Properties predicted by machine learning for possibly hypothetical materials (not simulated directly):

Calculations on La2Ga2In (space group No. 71) with ML-r²SCAN yield an E-modulus of 82 GPa.